Machine-learning estimates, not calculations

Calculations on a ZrB12(100)/Sb(0001) junction with ML-estimated r²SCAN+rVV10 yield a work of separation per unit area of 1.1 J m⁻². With ML-estimated r²SCAN+rVV10, we obtain for P-3m1 PdTe2(0001) on Pm-3m MgAu(111) a work of separation per unit area of 1.26 J m⁻². With ML-estimated r²SCAN+rVV10, we obtain for an AuSn4(010)/V3Ge(100) junction a work of separation per unit area of 2.48 J m⁻². With ML-estimated r²SCAN+rVV10, we obtain for a Ti2O(01-11)/Mg(10-11) junction a work of separation per unit area of 1.87 J m⁻². With ML-estimated r²SCAN+rVV10, we obtain for a TiRu(110)/SrY2O4(001) junction (remark: this method failed a lab check: work of separation) a work of separation per unit area of 1.84 J m⁻². Calculations on an Au(100)/HfIr3(111) junction with ML-estimated r²SCAN+rVV10 yield a work of separation per unit area of 3.45 J m⁻². Calculations on Fm-3m Cu(111) on P-3m1 Ni2In3(10-10) with ML-estimated r²SCAN+rVV10 yield a work of separation per unit area of 2.7 J m⁻². With ML-estimated r²SCAN+rVV10, we obtain for a Ta2O5(110)/trigonal La2O3(0001) junction a work of separation per unit area of 1.51 J m⁻².